Estimates for ideal, clean interfaces

AlGaAs2 (001) [zincblende (100)] on top of LaAsTe (001) was studied in ML-estimated r2SCAN+rVV10, where its interfacial work of separation equals 0.8 J m⁻².
Er (10-11) on top of ZrC (100) was studied in ML-estimated r2SCAN+rVV10, where its interfacial work of separation equals 2.7 J m⁻².
Within ML-estimated r2SCAN+rVV10, a film of Ti (0001) on CaTiO3 (100) (remark: this method failed a lab check: a work of adhesion's change between two substrates) is found to have an interfacial work of separation of 2.8 J m⁻².
a film of Al (111) on CoSi2 (110) was studied in ML-estimated r2SCAN+rVV10 (remark: this method has passed no lab check, and failed one on pairs that react), where its interfacial work of separation equals 2.6 J m⁻².
Within ML-estimated r2SCAN+rVV10, NbGa3 (112) on top of TaN (10-11) (P-6m2) is found to have an interfacial work of separation of 3.6 J m⁻².
PbTi3O7 (001) on top of Li2Te (111) was studied in ML-estimated r2SCAN+rVV10, where its interfacial work of separation equals 0.7 J m⁻².
Fm-3m Ag(111) on Pm-3m YPt3(111) was studied in ML-estimated r2SCAN+rVV10, where its interfacial work of separation equals 2.8 J m⁻².
Cmcm ScGe(001) on P63/mmc NbSe2(0001) was studied in ML-estimated r2SCAN+rVV10, where its interfacial work of separation equals 1.3 J m⁻².
Within ML-estimated r2SCAN+rVV10, F-43m GaN(110) on P-4m2 CdZnTe2(100) [zincblende (110)] is found to have an interfacial work of separation of 1 J m⁻².
a film of TiAl (101) on graphite-structured C (0001) was studied in ML-estimated r2SCAN+rVV10 (remark: this method failed its lab check), where its interfacial work of separation equals 0.5 J m⁻².
Within ML-estimated r2SCAN+rVV10, CoB (210) on top of SiGe (110) (remark: this method failed a lab check: work of separation) is found to have an interfacial work of separation of 2.9 J m⁻².
YSe (100) on top of MoSi2 (001) was studied in ML-estimated r2SCAN+rVV10, where its interfacial work of separation equals 1.9 J m⁻².
Ni (111) on top of CaGeN2 (110) was studied in ML-estimated r2SCAN+rVV10 (remark: this method failed a lab check: work of separation), where its interfacial work of separation equals 2.1 J m⁻².
Within ML-estimated r2SCAN+rVV10, Pnma YCuS2(100) on I4/mmm K2MgH4(001) is found to have an interfacial work of separation of 0.3 J m⁻².
Within ML-estimated r2SCAN+rVV10, CoSi2 (111) on top of Li2Se (111) (remark: this method failed a lab check: work of separation) is found to have an interfacial work of separation of 0.5 J m⁻².
Hf (10-11) on top of AlSb (100) was studied in ML-estimated r2SCAN+rVV10 (remark: this method failed a lab check: work of separation), where its interfacial work of separation equals 2.5 J m⁻².
Within ML-estimated r2SCAN+rVV10, P63/mmc Ru2B3(10-12) on P-3m1 Sc2C(10-10) is found to have an interfacial work of separation of 3.7 J m⁻².
Fd-3m NdMg2(100) on Pm-3m KMgF3(100) was studied in ML-estimated r2SCAN+rVV10 (remark: this method failed a lab check: work of separation), where its interfacial work of separation equals 0.8 J m⁻².
Within ML-estimated r2SCAN+rVV10, GaGeTe (0001) on top of Ba2ZrS4 (001) is found to have an interfacial work of separation of 0.3 J m⁻².
Within ML-estimated r2SCAN+rVV10, R-3m RbDyO2(10-14) on Fd-3m La2Zr2O7(110) is found to have an interfacial work of separation of 0.9 J m⁻².
Within ML-estimated r2SCAN+rVV10, a film of Cu (001) on Mo2B (101) (remark: this method has passed no lab check, and failed one on pairs that react) is found to have an interfacial work of separation of 3.7 J m⁻².
TaP (001) on top of ZnO (10-10) was studied in ML-estimated r2SCAN+rVV10 (remark: this method failed a lab check: work of separation), where its interfacial work of separation equals 2.9 J m⁻².
Tm (0001) on top of rhombohedral LaAlO3 (10-11) was studied in ML-estimated r2SCAN+rVV10 (remark: this method failed a lab check: work of separation), where its interfacial work of separation equals 2.3 J m⁻².
Within ML-estimated r2SCAN+rVV10, TmAu (110) on top of Bi (01-12) is found to have an interfacial work of separation of 1.6 J m⁻².